# Predictions of a model fitted to DFT (not calculations)

TaHoSr2 [P4/mmm], Ho and Ta on each other's sites, charge: 0 by ML-r²SCAN => antisite pair formation energy (nearby sites) 0.7 eV